## strontium metaborate [Aea2], (010) slab
ML-r2SCAN meta-GGA results
ionization energy: 6.1 eV

## OsPdSe2S2 [P212121], (001) surface
ML-r2SCAN+rVV10 results
ionization energy: 5.1 eV

## GeB2F8 [C2/m], (311) slab
ML-r2SCAN+rVV10 results
ionization energy: 8.9 eV

## ULi2Rb2S4 [C2/m], (31-3) slab
ML-r2SCAN+rVV10 results
ionization energy: 3.4 eV

## IrSrF5 [C2/c], (113) slab
ML-r2SCAN meta-GGA results
ionization energy: 5.5 eV

## pyrite-type SiN2, (100) slab
ML-r2SCAN meta-GGA results
ionization energy: 6.1 eV

## AuSr2O2At [P1], (203) slab
ML-r2SCAN meta-GGA results
ionization energy: 4.6 eV

## AgCd2AlO4 [I-42m], (101) surface
ML-r2SCAN meta-GGA results
ionization energy: 5.8 eV

## BeZn3S4 [I-42m], (102) slab
ML-r2SCAN+rVV10 results
ionization energy: 6.5 eV

## CaTa2O3(PO4)2 [C2/c], (100) surface
ML-r2SCAN meta-GGA results
ionization energy: 7.3 eV

## Al24HfSi5O48 [P2/m], (101) surface
ML-r2SCAN meta-GGA results
ionization energy: 7.6 eV

## B2SeS [Cc], (010) surface
ML-r2SCAN meta-GGA results
ionization energy: 5.5 eV

## BeCa2N2 [I4/mmm], (001) slab
ML-r2SCAN meta-GGA results
ionization energy: 2.2 eV

## Sr2SbF [P4_2/mmc], (211) slab
ML-r2SCAN meta-GGA results
ionization energy: 3.1 eV

## AlHgCsTe3 [C2/c], (110) slab
ML-r2SCAN meta-GGA results
ionization energy: 4.6 eV

## Fe2BiLaO6 [Cmc2_1], (110) slab
ML-r2SCAN meta-GGA results
ionization energy: 5.1 eV